| crystal | symmetry | case | functional | remark | acceptor ionization energy (0/−) [eV] |
|---|---|---|---|---|---|
| HfTh$_{8}$Zr$_{3}$O$_{24}$ | P$\bar{1}$ | Al$_{Zr}$ defect | ML-r2SCAN with HSE06 band edges | further charges may be stable | 1.16 |
| Sr$_{2}$AlGeP | P2$_{1}$/m | Ta$_{Al}$ defect | ML-HSE06 | further charges may be stable | 0.78 |
| Zn$_{3}$BeTe$_{4}$ | P$\bar{4}$3m | Zn$_{i}$ defect | ML-r2SCAN+rVV10 with HSE06 band edges | further charges may be stable | 2.00 |
| MgCdTeSe | R3m | Cu on Mg's site | ML-r2SCAN+rVV10 with HSE06 band edges | further charges may be stable | 0.36 |
| BaSe$_{3}$ | P$\bar{4}$2$_{1}$m | N$_{Se}$ defect | ML-r2SCAN+rVV10 with HSE06 band edges | further charges may be stable | 1.15 |
| BaHf(PO$_{4}$)$_{2}$ | C2/m | K$_{Ba}$ defect | ML-DD-RSH-CAM | further charges may be stable | 2.44 |
| Ga$_{2}$S$_{3}$ | Imm2 | Sn$_{Ga}$ defect | ML-r2SCAN with HSE06 band edges | further charges may be stable | 1.50 |
| Li$_{14}$Cd$_{2}$O$_{9}$ | P$\bar{3}$ | Li$_{Cd}$ defect | ML-r2SCAN with HSE06 band edges | further charges may be stable | 1.38 |
| MgPdPt$_{2}$O$_{6}$ | Cmmm | N$_{O}$ defect | ML-DD-RSH-CAM | further charges may be stable | 1.32 |
| Mg$_{4}$HfW$_{2}$O$_{12}$ | R$\bar{3}$ | F$_{O}$ defect | ML-DD-RSH-CAM | further charges may be stable | 5.35 |
| P | Cmce | V$_{P}$ defect | ML-HSE06 | further charges may be stable | 0.00 |
| AuOF | R-3 | C on O's site | ML-DD-RSH-CAM | further charges may be stable | 3.75 |